Ga2Ge3Hf3 (space group I4cm, No. 108) / ML-DFT (r2SCAN) / universal anisotropy factor AU 0.4
Fe5SiSe2 (space group I4/mmm) / ML-r²SCAN+rVV10 / universal anisotropy factor AU 2.6
HoMn4Ni8 (space group I4/mmm, No. 139) / ML-DFT (r2SCAN) / universal anisotropy factor AU 0.4
Y2TaMnSi2 (space group P-4m2) / ML-DFT (r2SCAN) / universal anisotropy factor AU 0.9
VCuGe2 (space group P4/nmm) / ML-DFT (r2SCAN) / universal anisotropy factor AU 0.3
AsIn2O5 (space group P-1, No. 2) / ML-DFT (r2SCAN) / universal anisotropy factor AU 0.7
BeGaO (space group P4/nmm, No. 129) / ML-DFT (r2SCAN) / universal anisotropy factor AU 2.4
Au3TiP4 (space group P3m1) / ML-DFT (r2SCAN) / universal anisotropy factor AU 1.1